Learned estimates of DFT results:

When R-3m BaGeF6(01-12) on P63/mmc WSe2(0001) is calculated with ML-r2SCAN+rVV10 (remark: this method failed a lab check), the W_sep is 0.3 J/m2.
When ZrH2(101) (I4/mmm)/BP(110) (F-43m) is calculated with ML-r2SCAN+rVV10 (remark: this method failed a lab check), the W_sep is 2.1 J/m2.